AsBi2PZr4 [P-3m1]
functional: ML-DFT-r2SCAN
R at the reflectance dip: 43.9 %

Ni3PtIn4 [R3]
functional: ML-DFT-r2SCAN
R at the reflectance dip: 49.9 %